Estimates for ideal, clean interfaces

At the surrogate r2SCAN+rVV10 level, Pm-3m TmAu(100) on I41md TaAs(103) shows an interface separation energy of 2.76 J m-2. At the surrogate r2SCAN+rVV10 level, Fm-3m Tl2PtCl6(110) on F-43m AlAs(110) shows an interface separation energy of 0.45 J m-2. At the surrogate r2SCAN+rVV10 level, I41/a BaAu2O4(101) on Pnnm RuSb2(010) shows an interface separation energy of 1.5 J m-2. At the surrogate r2SCAN+rVV10 level, the W(110) [Im-3m]/cubic AlAs(110) interface (remark: this method failed a lab check: work of separation) shows an interface separation energy of 2.85 J m-2. According to surrogate r2SCAN+rVV10, P3121 BaZnO2(01-12) on P4/nmm AcOCl(001) has an interface separation energy of 0.94 J m-2. According to surrogate r2SCAN+rVV10, the cubic Co2MnSn(110)/cubic Fe(100) interface has an interface separation energy of 4.11 J m-2. At the surrogate r2SCAN+rVV10 level, the cubic LuIr2(110)/cubic TiRe(100) interface shows an interface separation energy of 5.5 J m-2. At the surrogate r2SCAN+rVV10 level, the orthorhombic NiSi(001)/cubic PtAs2(110) interface (remark: this method failed a lab check: work of separation) shows an interface separation energy of 2.47 J m-2. At the surrogate r2SCAN+rVV10 level, the tetragonal TaRu(101)/cubic Ir(111) interface shows an interface separation energy of 6.2 J m-2. At the surrogate r2SCAN+rVV10 level, the NaTaO3(001) (orthorhombic perovskite structure)/Pt3Sn(111) interface (remark: this method failed a lab check: a work of adhesion's change between two substrates) shows a work of interfacial separation per unit area of 0.84 J m-2. At the surrogate r2SCAN+rVV10 level, the hexagonal Hf(10-10)/monoclinic Pd5B2(100) interface shows an interface separation energy of 4.73 J m-2. According to surrogate r2SCAN+rVV10, the tetragonal Ni3P(110)/rhombohedral CuRhO2(01-12) interface (remark: this method failed a lab check: work of separation) has an interface separation energy of 2.02 J m-2. At the surrogate r2SCAN+rVV10 level, Cmcm YGe3(010) on Fm-3m PbSe(100) (remark: this method failed a lab check: work of separation) shows an interface separation energy of 1.39 J m-2. At the surrogate r2SCAN+rVV10 level, the VN(001) (rock salt structure)/Hf(0001) interface (remark: this method has passed no lab check, and failed one on pairs that react) shows a work of interfacial separation per unit area of 3.77 J m-2. At the surrogate r2SCAN+rVV10 level, the cubic K(110)/hexagonal Zr(10-10) interface shows an interface separation energy of 0.9 J m-2. According to surrogate r2SCAN+rVV10, the hexagonal Nb2AlC(0001)/monoclinic TaAs2(10-1) interface has an interface separation energy of 3.28 J m-2. At the surrogate r2SCAN+rVV10 level, the orthorhombic TiGe2(111)/tetragonal PbTiO3(100) interface (remark: this method failed a lab check: work of separation) shows an interface separation energy of 0.69 J m-2. According to surrogate r2SCAN+rVV10, the orthorhombic GdAlO3(100)/trigonal Te(10-10) interface has an interface separation energy of 0.32 J m-2. At the surrogate r2SCAN+rVV10 level, the hexagonal Hf3Al3C5(0001)/orthorhombic CrB(010) interface shows an interface separation energy of 4.07 J m-2. At the surrogate r2SCAN+rVV10 level, the LiCl(001) (rock salt structure)/Cu3Au(111) interface (remark: this method failed a lab check: a work of adhesion's change between two substrates) shows a work of interfacial separation per unit area of 0.38 J m-2. According to surrogate r2SCAN+rVV10, the cubic LaSe(100)/TaN(10-10) [P-6m2] interface has an interface separation energy of 2 J m-2. According to surrogate r2SCAN+rVV10, the hexagonal PdTe(10-10)/tetragonal WB(001) interface has an interface separation energy of 1.44 J m-2. According to surrogate r2SCAN+rVV10, the cubic PtAl(100)/cubic Rh(100) interface has an interface separation energy of 3.84 J m-2. According to surrogate r2SCAN+rVV10, the trigonal PtSe2(0001)/monoclinic TaS3(10-1) interface has an interface separation energy of 0.25 J m-2. According to surrogate r2SCAN+rVV10, the orthorhombic GdScO3(100)/orthorhombic GdGaO3(100) interface has an interface separation energy of 3.21 J m-2. At the surrogate r2SCAN+rVV10 level, P6/mmm LaGa2(10-12) on Im-3m Ir3Ge7(100) shows an interface separation energy of 2.5 J m-2. At the surrogate r2SCAN+rVV10 level, P63/mmc MgMoN2(0001) on Pnma Ca2Ge(100) shows an interface separation energy of 2.21 J m-2. According to surrogate r2SCAN+rVV10, the hexagonal Dy(10-11)/tetragonal HfO2(101) interface (remark: this method failed a lab check: work of separation) has an interface separation energy of 2.18 J m-2. At the surrogate r2SCAN+rVV10 level, the orthorhombic Ru5Si3(010)/tetragonal TiAl3(112) interface shows an interface separation energy of 3.94 J m-2. At the surrogate r2SCAN+rVV10 level, the tetragonal Mo5Si3(100)/tetragonal Y2Ge2O7(001) interface (remark: this method failed a lab check: work of separation) shows an interface separation energy of 1.55 J m-2. At the surrogate r2SCAN+rVV10 level, the tetragonal Ba2OTe(001)/SiO2(100) [I-42d] interface shows an interface separation energy of 1.06 J m-2. According to surrogate r2SCAN+rVV10, the hexagonal Ti2InN(0001)/cubic HfMo2(110) interface has an interface separation energy of 4.4 J m-2.